Estimates from a network trained on simulations:

With ML-r2SCAN+rVV10 with HSE06 band edges, we obtain for the Fm-3m PbSe (100)/Cmce Ba2PdF6 (100) interface an Ev(PbSe) - Ev(Ba2PdF6) of 3.1 eV.
With ML-PBEsol, we obtain for the (102) surface of Sr2Zn (Pnma) a work function φ of 2.6 eV.
With ML-r2SCAN with HSE06 band edges, we obtain for PdCoO2 on 3C-SiC(001) (remark: this method failed a lab check) a ΦBn of 0.3 eV.
Calculations on amorphous Ba–Ta–O (19.1 at.% Ba, 17.6 at.% Ta and 63.2 at.% O) with ML-r2SCAN+rVV10 (remark: a learned potential made the glass) yield a material density of 6.5 g/cc.
With ML-r2SCAN, we obtain for Mg3Al4Ge2N8 (P21) a predicted energy band gap of 2.8 eV.
Calculations on the (010) RbGaCu3 surface (Cmcm) with ML-r2SCAN yield a surface energy of 0.2 J m⁻².
With ML-HSE06, we obtain for F on the O site in B2O3 (Ia-3) (remark: further charges may be stable) a (0/-) defect level above the top of the valence band of 5.9 eV.
Calculations on the (111) CaZr2O5 surface (Pbam) (from the bulk band edges) with ML-HSE06 yield an E_vac − E_VBM of 7.2 eV.
With ML-r2SCAN, we obtain for the neutral Mg vacancy in MgSiP2 (I-42d) (Mg-rich conditions) a formation energy of 4.4 eV.
With ML-r2SCAN with HSE06 band edges, we obtain for Ru on the Mg site in Sr3Mg2Cu2As4 (P-3m1) (Δμ at the growth limit of lowest defect ΔHf) (remark: further charges may be stable) a formation energy ΔEf with the Fermi level at the center of the bandgap of 1.5 eV.
Calculations on a β-AlxIn1−xGaO3 (x = 0.75)/β-(AlxGa1−x)2O3 (x = 0.25) heterostructure, (010) orientation, at the in-plane lattice constant of β-Lu2O3 with an ML model of a dielectric-dependent hybrid with spin–orbit coupling (remark: this method failed a lab check) yield an Ec(β-Al0.5Ga1.5O3) - Ec(β-Al0.75In0.25GaO3) of 0.0 eV.
With ML-HSE06 with spin–orbit coupling, we obtain for GaSb/In0.0625Al0.9375Sb on In0.6875Ga0.3125As(001) (remark: this method failed a lab check) an Ev(GaSb) - Ev(In0.0625Al0.9375Sb) of 0.4 eV.